Estimates, from a fitted model

# ML-estimated formation enthalpy [eV/atom]; ML-estimated thermal conductivity [W m⁻¹ K⁻¹]; ML-estimated volume per atom [Å³]; ML-estimated bulk modulus [GPa]
MgSO3: -2.1 3.76 12.33 67
Ni2SeO5: -1.1 5.9 11.15 108
Li0.1044Na0.0156CoO2: -1.1 7.3 10.62 91
RhO: -0.70 34.1 10.85 232
Cu4Mn3: 0.00 29.1 13.23 107
P3W5: -0.29 13.6 14.31 283
Cl2IRbSn: -1.4 0.484 35.8 16.6
GeRu3: -0.09 16.5 13.72 262
Cd3Be2I10: -0.69 0.73 36.9 15.3
K2Si2PbO7: -2.4 2.34 14.31 65
PAsH2Cl10: -0.68 0.86 25.1 7.1
YLi2: 0.01 24.0 25.7 22.4
AlS: -1.2 11.6 20.9 31.9
Zn3Zr (space group #221): -0.36 39.5 16.56 100
Ce2Ge2O7 (space group P21/c): -2.9 3.06 13.96 116
Mo3Rh: -0.04 15.4 15.12 278